Estimated by a model fitted to DFT

Crystal	Symmetry	System	Method	Result
CuAu-I ordered InGaAs2	-	N_{As}–Sc_{In}, an ordered alloy	ML-estimated DFT-HSE06	complex binding energy for (N_{As}–Sc_{In})⁰ from N_{As}⁰ + Sc_{In}⁰ (energy released on pairing) 0.22 eV
monoclinic Ga2O3	-	Ca_{Ga}–V_{Ga}	ML-predicted DFT-HSE06	complex binding energy for neutral defects (energy released on pairing) 1.84 eV
wurtzite GaN	P63mc	Mn on Ga's site next to interstitial Fe	ML-estimated DFT-HSE06	complex binding energy for (Mn_{Ga}–Fe_{i})⁺² from Mn_{Ga}⁺¹ + Fe_{i}⁺¹ (energy released on pairing) 0.92 eV
2H-AlN	-	La_{Al}–Sc_{Al}	estimated DFT-HSE06	complex binding energy for (La_{Al}–Sc_{Al})⁺² from La_{Al}⁺² + Sc_{Al}⁰ (energy released on pairing) 0.07 eV
zinc-blende BN	-	Ga_{B}–Be_{i}	ML-DFT-HSE06	complex binding energy for neutral defects (energy released on pairing) 0.85 eV
quartz (SiO2)	#154	B_{Si}–N_{i}	ML-DFT-HSE06	complex binding energy for p-type limit, E_F = E_v (energy released on pairing) 2.4 eV
diamond cubic Si	Fd-3m	interstitial N next to interstitial Na	ML-estimated DFT-HSE06	complex binding energy for p-type limit, E_F = E_v (energy released on pairing) 0.16 eV
alpha-Al2O3	#167	Mo_{Al}–Cu_{i}	estimated DFT-HSE06	complex binding energy for p-type limit, E_F = E_v (energy released on pairing) -2.74 eV
zinc-blende SiGe	#216	Ag_{Si}–C_{i}, an ordered alloy	ML-estimated DFT-HSE06	complex binding energy for (Ag_{Si}–C_{i})⁺¹ from Ag_{Si}⁰ + C_{i}⁺¹ (energy released on pairing) 0.86 eV
bixbyite In2O3	Ia-3	Ca on In's site next to interstitial Li	ML-estimated DFT-HSE06	complex binding energy for (Ca_{In}–Li_{i})⁺¹ from Ca_{In}⁰ + Li_{i}⁺¹ (energy released on pairing) 0.27 eV
4H-SiC	-	Be_{i}–F_{i}	surrogate DFT-HSE06	complex binding energy for neutral defects (energy released on pairing) 3 eV
baddeleyite (ZrO2)	-	La_{Zr}–Mn_{i}	ML-estimated DFT-HSE06	complex binding energy for (La_{Zr}–Mn_{i})⁺¹ from La_{Zr}⁻¹ + Mn_{i}⁺² (energy released on pairing) 0.68 eV
HfO2	#29	P_{O}–Ta_{Hf}	ML-DFT-HSE06	complex binding energy for Fermi level at the host's own trapped hole's level (energy released on pairing) -0.92 eV
HfSiO4	I41/amd	Mg on Hf's site next to interstitial Mn	estimated DFT-HSE06	complex binding energy for (Mg_{Hf}–Mn_{i})⁺¹ from Mg_{Hf}⁻² + Mn_{i}⁺³ (energy released on pairing) 3.59 eV
α-SnO	P4/nmm	Be on Sn's site next to a vacancy of O	ML-estimated DFT-HSE06	complex binding energy for (Be_{Sn}–V_{O})⁺¹ from Be_{Sn}⁰ + V_{O}⁺¹ (energy released on pairing) 0.82 eV
molybdenite (MoS2)	#194	As_{S}–Si_{Mo}	estimated DFT-HSE06	complex binding energy for (As_{S}–Si_{Mo})⁰ from As_{S}⁰ + Si_{Mo}⁰ (energy released on pairing) 0.57 eV
zinc-blende GaAs	F-43m	In on Ga's site next to Si on Ga's site	estimated DFT-HSE06	complex binding energy for (In_{Ga}–Si_{Ga})⁺¹ from In_{Ga}⁰ + Si_{Ga}⁺¹ (energy released on pairing) 0.02 eV
alpha-Ge	-	K_{Ge}–H_{i}	ML-estimated DFT-HSE06	complex binding energy for neutral defects (energy released on pairing) 1.74 eV
beta-Si3N4	-	Nb_{Si}–Sb_{Si}	estimated DFT-HSE06	complex binding energy for (Nb_{Si}–Sb_{Si})⁺² from Nb_{Si}⁺¹ + Sb_{Si}⁺¹ (energy released on pairing) -0.43 eV
ceria (CeO2)	#225	B_{Ce}–H_{i}	ML-predicted DFT-HSE06	complex binding energy for (B_{Ce}–H_{i})⁰ from B_{Ce}⁻¹ + H_{i}⁺¹ (energy released on pairing) 1.26 eV
HfZrO4	#7	Al_{Hf}–W_{Hf}, an ordered alloy	surrogate DFT-HSE06	complex binding energy for n-type limit, E_F = E_c (energy released on pairing) -0.28 eV
wurtzite ZnO	#186	F_{O}–Sb_{Zn}	ML-DFT-HSE06	complex binding energy for n-type limit, E_F = E_c (energy released on pairing) 0.24 eV
C	Fd-3m	Bi on C's site next to interstitial Fe	ML-estimated DFT-HSE06	complex binding energy for E_F = E_v + E_g/2 (energy released on pairing) 0.44 eV
α-quartz GeO2	-	Be_{i}–F_{i}	ML-predicted DFT-HSE06	complex binding energy for E_F = E_v + E_g/2 (energy released on pairing) 2.31 eV